Estimates, from a fitted model

# ML-estimated average atomic volume [Å³]
H9IrC10Se2Br3: 14.3
Rb3Hg11: 29
V$_{2}$AlRh: 13.9
NdPPt: 19.8
BaSc2Ga2O7: 13.0
ReBH$_{6}$C$_{6}$O$_{2}$ [P-1]: 11.1
H$_{8}$MnN$_{4}$Sb$_{2}$Se$_{4}$: 15.6
AuSb: 23
SrLa$_{2}$Ga$_{2}$O$_{7}$: 13.1
CeCu0.9Cd0.1SO [P4/nmm]: 16.5
Cs3AgIn4Se8: 33
Er$_{2}$AsS$_{2}$O$_{13}$: 13.6
Ca3Fe2H12O12: 8.7
SrCo$_{2}$As$_{2}$S$_{8}$: 21
LuRhSe$_{3}$: 21
NaAlGeO4: 13.7